Estimated by a model fitted to DFT

When orthorhombic NiGe (001)/orthorhombic MoGe2 (101) is calculated with estimated r2SCAN+rVV10, the work of separation per unit area is 3.3 J/m2.

We ran estimated r2SCAN+rVV10 on trigonal Ta2C (10-10)/orthorhombic RbO (011) (remark: this method failed a lab check: work of separation) and found that its work of separation per unit area is 2.4 J/m2.

We ran estimated r2SCAN+rVV10 on P42/mnm Ti2N(110) on I4/mcm Ni2B(110) and found that its work of separation per unit area is 4.9 J/m2.

When tetragonal NbRu (101)/cubic Rh (110) is calculated with estimated r2SCAN+rVV10, the work of separation per unit area is 5.2 J/m2.

When Sb (0001) on Sc2Si2O7 (110) is calculated with estimated r2SCAN+rVV10 (remark: this method failed a lab check: a work of adhesion's change between two substrates), the interface separation energy is 0.3 J/m2.

We ran estimated r2SCAN+rVV10 on tetragonal Ba2SnO4 (001)/trigonal Mg3Nb6O11 (10-10) and found that its work of separation per unit area is 1.2 J/m2.

When cubic ZrN (100)/rhombohedral NaRhO2 (0001) is calculated with estimated r2SCAN+rVV10 (remark: this method failed a lab check: work of separation), the work of separation per unit area is 0.5 J/m2.

We ran estimated r2SCAN+rVV10 on cubic ThN (111)/orthorhombic CuTe (001) and found that its work of separation per unit area is 1.9 J/m2.

We ran estimated r2SCAN+rVV10 on tetragonal Zr2Ni (110)/tetragonal V3S (101) and found that its work of separation per unit area is 3.7 J/m2.

We ran estimated r2SCAN+rVV10 on cubic CsBr (110)/tetragonal CuInSe2 (103) and found that its work of separation per unit area is 0.2 J/m2.

When hexagonal NbB2 (11-20)/hexagonal Ru (10-11) is calculated with estimated r2SCAN+rVV10, the work of separation per unit area is 5 J/m2.

When Nb (110) on YF3 (111) is calculated with estimated r2SCAN+rVV10 (remark: this method failed a lab check: a work of adhesion's change between two substrates), the interface separation energy is 0.9 J/m2.